Note: every value here is a machine-learned estimate of the named method's result; none was calculated or measured. Some random noise has been added.

The relaxed separation work (lower of the values for leaving the impurity on the film or on the substrate) obtained with ML-estimated r²SCAN for the Mo(110)/polar orthorhombic hafnia-structured ZrO2(210) stack with C at a coverage of 1/2 ML between the layers (remark: not checked against measurements) is 0.9 J m⁻².
The ML-estimated r2SCAN+rVV10 prediction for the work of separation of the RuAl(110)/ReB2(10-10) stack with C at an areal density of 3.7 nm^-2 between the layers (remark: this method has passed no lab check, and failed one on pairs that react) is about 4.1 J m⁻².
For a film of Cu3Au(111) on IrO2(110) with B at a coverage of 0.85 ML at the interface (remark: this method has passed no lab check, and failed one on pairs that react), the relaxed interfacial work of separation expected from ML-estimated r2SCAN+rVV10 is 2.0 J m⁻².
Q: What is the ML-estimated r2SCAN+rVV10 work of separation (relaxed, with the impurity staying on whichever surface gives the lower energy) for the Sn(100)/α-cristobalite-structured SiO2(111) boundary decorated with Cl at 1/3 monolayer coverage (remark: this method failed a lab check: a work of adhesion's change between two substrates)? A: 0.4 J m⁻².
Turning to the TiN(001)/Ti-terminated Ti3AlC2(0001) boundary decorated with S at a dose of 1.1e15 cm^-2 (remark: this method has passed no lab check, and failed one on pairs that react), the ML-estimated r2SCAN+rVV10 relaxed work of separation (impurity left on the energetically preferred surface) amounts to about 1.27 J m⁻².
